Compound & Symmetry & Theory & Remark & Result \\
\hline
monoclinic Sb$_7$O$_5$Cl$_{11}$ & No. 5 & ML-HSE06 & - & estimated spin-orbit-corrected direct band-gap energy 4.04 eV \\
film of P2$_1$/m NbSe$_3$(001) on I-42d CdSnP$_2$(101), coincidence cell 3 & - & ML-r²SCAN+rVV10 with HSE06 band edges & this method failed a lab check & p-type Schottky barrier 0.53 eV \\